These calculated values have been blurred a little, so none is exact

According to approximate HSE06, a Hf atom occupying an Al site paired with Y on the Al site in wurtzite AlN has a transition level above valence band (0/-1) of 4.73 eV.
According to approximate HSE06, the F_O-Mg_Zn complex in crystalline InGaZnO4, with Ga and Zn ordered in rows has a binding energy at E_F = the conduction band's bottom of 0.05 eV.
At the approximate HSE06 level, a complex of O substituting for C and a V_Si vacancy in 4H-SiC (P63mc) (remark: v_Si can rearrange into a lower defect) shows a binding energy (positive if they attract) (Fermi level at the valence band's top) of 2.44 eV.
At the approximate HSE06 level, Sn occupying one Hf site as a nearest neighbour of the Cu interstitial in monoclinic HfO2 shows a binding energy of the +3 complex of 0.14 eV.